Machine-learning estimates, not calculations

estimated HSE06 predicts that an extra, interstitial H atom beside Ge on the Zn site in zinc-blende ZnS has a charge-neutral pair binding energy of 1.04 eV. ML-estimated HSE06 predicts that Cu at a site normally held by Ga in the first coordination shell of an interstitial C atom in wurtzite GaN in P63mc has a charge-neutral pair binding energy of 3.92 eV. ML-estimated r2SCAN gives vacancy-mediated Cu diffusion in In2O3 in Ia-3 (bixbyite, on In's site, paired with a vacancy of In, charge -4) an energy barrier for diffusion (excluding formation) of 1.89 eV. surrogate HSE06 predicts that Ti substituting for In immediately neighbouring Ta substituting for In in CuAu-type InGaAs2 (an ordered alloy) has a binding energy (Fermi level at the conduction band's bottom) of 0.05 eV. ML-estimated HSE06 predicts that Si replacing a B atom next to interstitial Co in bulk hexagonal BN (remark: shallow levels aren't counted) has a +2/+1 thermodynamic level below the CBM of 3.82 eV. ML-predicted HSE06 predicts that mobile interstitial Lu [+3] in Al2O3 (corundum) has an activation energy for migration of 4.09 eV. ML-estimated HSE06 gives lanthanum at a hafnium site next to interstitial chromium in polar orthorhombic HfO2 in Pca21 (remark: shallow levels aren't counted) a transition level above valence band (+1/0) of 3.18 eV. estimated HSE06 gives Sr on Si's site next to interstitial Na in diamond cubic Si in Fd-3m a pair binding energy at total charge -1 of 1.12 eV. estimated HSE06 gives a Ni atom at an interstitial site beside interstitial F in rock-salt MgO (remark: shallow levels aren't counted) a +1/0 level relative to the VBM of 2.76 eV. ML-predicted HSE06 gives Nb replacing an Al atom beside Mg in place of one Al atom in wurtzite AlN (remark: shallow levels aren't counted) a ε(0/-1) referenced to the valence band edge of 4.41 eV. ML-estimated r2SCAN predicts that H atom at an interstitial site in the -1 charge state in quartz-type GeO2 has a diffusion barrier of 0.65 eV. ML-predicted HSE06 gives the 1NN complex of Cl occupying one O site with Mg substituting for La in rhombohedral LaAlO3 a binding energy (Fermi level at mid-gap) of 0.92 eV. ML-predicted HSE06 predicts that S on the O sublattice next to Sr at a site normally held by Y in cubic Y2O3 in Ia-3 has a binding energy (Fermi level at the conduction band's bottom) of 0.05 eV. estimated HSE06 gives a nearest-neighbor pair of a Ni atom occupying a Ti site and substitutional Ga on the Ti sublattice in rutile (TiO2) a binding energy (positive if they attract) (Ga_Ti(-1) + Ni_Ti(0) → Ga_Ti–Ni_Ti(-1)) of 0.09 eV. estimated r2SCAN predicts that Ag_Ga–V_Ga pair in charge state -5 in Ga2O3 (β-phase) has a migration barrier of 1.85 eV. ML-HSE06 predicts that Ge on Si's site next to Hf on Si's site in zircon, ZrSiO4 (remark: shallow levels aren't counted) has a position of the +1/0 level above the VBM of 0.27 eV. ML-predicted HSE06 predicts that C at a site normally held by N next to C at a site normally held by Si in β-Si3N4 in P63/m (remark: shallow levels aren't counted) has a depth of the -1/-3 level below the CBM of 0.86 eV. ML-HSE06 predicts that Al on Sn's site next to Na on Sn's site in rutile SnO2 has a binding energy (positive if they attract) (Fermi level at the valence band's top) of 0.97 eV. estimated HSE06 predicts that Be interstitial [+2] in ZrO2 in P42/nmc (tetragonal) has a diffusion barrier of 1.17 eV. ML-estimated HSE06 predicts that interstitial C next to interstitial H in diamond-cubic Ge has a binding energy associated with C_i(-1) + H_i(+1) → C_i–H_i(0) of 2.3 eV. ML-HSE06 predicts that the Zr vacancy and the La_Hf substitutional defect on neighbouring sites in HfZrO4 in Pc (an ordered alloy) (remark: shallow levels aren't counted) has a thermodynamic charge transition level (-2/-3) from the valence band of 1.91 eV. surrogate HSE06 gives Hf on Ga's site next to interstitial Fe in zinc-blende GaP (remark: shallow levels aren't counted) an energy of the +2/+1 transition above the valence band top of 0.7 eV. surrogate HSE06 predicts that Nb on the Zn sublattice next to substitutional Ca on the Ga site in crystalline InGaZnO4, with Ga and Zn ordered in rows has a binding energy (positive if they attract) (Ca_Ga(-1) + Nb_Zn(+2) → Ca_Ga–Nb_Zn(+1)) of 0.79 eV. estimated HSE06 gives phosphorus substituting for oxygen next to yttrium at a silicon site in α-quartz SiO2 (remark: shallow levels aren't counted) a +3/+2 ionization level above the VBM of 1.27 eV. ML-predicted HSE06 predicts that a nearest-neighbor pair of interstitial Li and Y on the Sc site in cubic Sc2O3 has a charge-conserving binding energy for Y_Sc(0) + Li_i(+1) → Y_Sc–Li_i(+1) of 0.02 eV. ML-HSE06 gives the Ca interstitial [+2] in CdTe in F-43m (zinc-blende) an energy barrier for diffusion (excluding formation) of 0.93 eV. ML-estimated r2SCAN gives substitutional Ga on the Si sublattice diffusing with a Si vacancy in NiSi in Pnma (orthorhombic) a migration barrier of 1.69 eV. ML-estimated r2SCAN gives the Bi_Ti-V_Ti pair in TiN (rock-salt) a migration energy of 4.04 eV. ML-estimated HSE06 gives C on P's site next to Ge on In's site in zinc-blende InP a binding energy at E_F = the valence band's top of 0.47 eV. surrogate HSE06 gives a complex of carbon substituting for silicon and tantalum on the silicon site in SiGe, ordered as zinc blende (the real alloy is random) (remark: shallow levels aren't counted) a transition level above valence band (0/-1) of 1.04 eV. estimated r2SCAN predicts that vacancy-mediated Cu diffusion in Ru in P63/mmc (hcp, on Ru's site, paired with a vacancy of Ru) has a migration barrier of 2.08 eV. surrogate HSE06 gives Bi on C's site next to Ge on Si's site in 4H-SiC a charge-conserving binding energy for Bi_C(-1) + Ge_Si(0) → Bi_C–Ge_Si(-1) of -0.03 eV.